Machine-learning estimates for known or invented materials (not simulated directly).

We ran ML-HSE06 on Li$_{11}$RhW$_6$O$_{24}$ in P1 and found that its total magnetic moment per atom is 0.001 μB per atom. When Rb6Li9Np2V3Cl30 in C2 is calculated with ML-r2SCAN+U, the total magnetic moment per atom is 0.244 μB per atom.